Crystal & Space group & Theory & Remark & Maximum zone-center phonon frequency (no LO-TO splitting) [cm⁻¹] \\
\hline
trigonal Al4Cr2O9 & P-3c1, #165 & ML-r2SCAN+U & without LO-TO splitting & 786 \\
monoclinic Pt2Sc2O7 & C2/c, #15 & ML-r2SCANh & without LO-TO splitting & 758 \\
cubic Nb4Ir2C & Fd-3m, #227 & ML-r²SCAN & without LO-TO splitting & 581 \\
Ba3GaAs3 & Cccm & ML-r2SCAN+rVV10 & without LO-TO splitting & 230 \\